Neural-network predictions for known or invented materials (not simulated directly).

When a (010)-oriented surface of HfMgSb2O8 (Cmmm, no. 65) (from the bulk band edges) is calculated with ML-r2SCAN, the electron affinity is 5.68 eV. We ran ML-HSE06 on a (10-17)-oriented surface of ordered K2Hg0.5Cd0.5Te (R-3m, no. 166) (from the bulk band edges) and found that its electron affinity is 1.52 eV. When a (010)-oriented surface of HfAg3F7 (Cm, no. 8) (from the bulk band edges) is calculated with ML-r2SCAN, the electron affinity is 4.75 eV. We ran ML-HSE06 on a (11-2)-oriented surface of MoO3 (C2/m, no. 12) (from the bulk band edges) and found that its electron affinity is 6.05 eV. When a (100)-oriented surface of ordered Cd0.25Zn0.75Te (P-4m2, no. 115) (from the bulk band edges) is calculated with ML-HSE06, the electron affinity is 3.62 eV. When a (010)-oriented surface of Sr3Si2B6O16 (P-1, no. 2) (from the bulk band edges) is calculated with ML-r2SCAN, the electron affinity is -0.01 eV. When a (20-1)-oriented surface of Mg2N2O7 (C2/m, no. 12) (from the bulk band edges) is calculated with ML-HSE06, the electron affinity is 3.91 eV. When the (311) surface of Ba2BiScO6 (Fm-3m) (from the bulk band edges) is calculated with ML-r2SCAN, the electron affinity is 2.93 eV. We ran ML-r2SCAN on a (010)-oriented surface of CsAsO3 (P2_12_12_1, no. 19) (from the bulk band edges) and found that its electron affinity is 2.78 eV. We ran ML-r2SCAN on a (010)-oriented surface of ZrLi2Sr2S5 (C2/m, no. 12) (from the bulk band edges) and found that its electron affinity is 4.09 eV. When the (100) surface of CsPSe2 (P21/c) (from the bulk band edges) is calculated with ML-HSE06, the electron affinity is 2.42 eV. When a (11-1)-oriented surface of Mo6ZrK8O24 (C2/m, no. 12) (from the bulk band edges) is calculated with ML-r2SCAN, the electron affinity is 2.14 eV.